Q: What does ML-DFT (r2SCAN) give for a film of Co3W on a-HfO2 (remark: a learned potential made the glass; this method failed a lab check)?
A: The effective metal work function is 4.18 eV.